Machine-learning estimates, not calculations

cubic perovskite-structured SrMoO3(110)/Bi(0001) interface; ML-predicted r2SCAN+rVV10 (remark: this method has passed no lab check, and failed one on pairs that react); work of separation: 0.63 J m⁻²
CaMoO4(112)/TlSbTe2(0001) junction; ML-predicted r2SCAN+rVV10; work of separation: 0.28 J m⁻²
CuAl(10-1)/Zr2Ni(101) junction; ML-predicted r2SCAN+rVV10; work of separation: 3.57 J m⁻²
Tm(0001)/BaAgSb(0001) junction; ML-predicted r2SCAN+rVV10 (remark: this method failed a lab check: work of separation); work of separation: 1.02 J m⁻²
NdZn(110)/PtSn2(110) junction; ML-predicted r2SCAN+rVV10; work of separation: 2.16 J m⁻²
Bi(01-12)/RbBr(110) junction; ML-predicted r2SCAN+rVV10 (remark: this method failed a lab check: work of separation); work of separation: 0.22 J m⁻²
NiMnSb(110)/YB6(110) junction; ML-predicted r2SCAN+rVV10; work of separation: 2.73 J m⁻²
P-4m2 AlInAs2(100) [zincblende (110)] on Pm-3m CsPbCl3(100); ML-predicted r2SCAN+rVV10; work of separation: 0.6 J m⁻²
Cu2ZnSiS4(010)/CaZn2As2(0001) junction; ML-predicted r2SCAN+rVV10; work of separation: 0.55 J m⁻²
P63/mmc Hf(10-11) on Pnma IrSi(010); ML-predicted r2SCAN+rVV10; work of separation: 5.16 J m⁻²
Pt3Si(10-1)/CoPt(001) junction; ML-predicted r2SCAN+rVV10; work of separation: 3.68 J m⁻²
rock salt-structured KBr(001)/Pt(111) interface; ML-predicted r2SCAN+rVV10 (remark: this method failed a lab check: a work of adhesion's change between two substrates); work of separation: 0.61 J m⁻²
K(111)/NbGa3(101) junction; ML-predicted r2SCAN+rVV10; work of separation: 1.12 J m⁻²
Nb5Se4(100)/InSe(0001) (P63/mmc) junction; ML-predicted r2SCAN+rVV10 (remark: this method failed a lab check: work of separation); work of separation: 0.15 J m⁻²
LaCd(100)/Al4C3(0001) junction; ML-predicted r2SCAN+rVV10 (remark: this method failed a lab check: work of separation); work of separation: 1.41 J m⁻²
Ag4SiO4(110)/InNbO4(010) junction; ML-predicted r2SCAN+rVV10; work of separation: 1.13 J m⁻²
LaNi2(111)/SrSb2O6(11-20) junction; ML-predicted r2SCAN+rVV10 (remark: this method failed a lab check: work of separation); work of separation: 3.04 J m⁻²
P4/mmm TaRu(110) on Pnnm CrB4(001); ML-predicted r2SCAN+rVV10; work of separation: 4.73 J m⁻²
P-62m Pd2Si(0001) on I4/mmm CaO2(001); ML-predicted r2SCAN+rVV10 (remark: this method failed a lab check: work of separation); work of separation: 1.88 J m⁻²
TbMg(100)/trigonal Si3N4(10-10) junction; ML-predicted r2SCAN+rVV10 (remark: this method failed a lab check: work of separation); work of separation: 3.42 J m⁻²
Nb(110)/Zr3O(10-11) junction; ML-predicted r2SCAN+rVV10; work of separation: 3.34 J m⁻²
Th(111)/PtGe2(010) junction; ML-predicted r2SCAN+rVV10; work of separation: 2.73 J m⁻²
R-3m CaCN2(01-12) on R-3c LaAlO3(10-11); ML-predicted r2SCAN+rVV10; work of separation: 0.84 J m⁻²
HfW2(100)/SrCaSn(001) junction; ML-predicted r2SCAN+rVV10 (remark: this method failed a lab check: work of separation); work of separation: 2.21 J m⁻²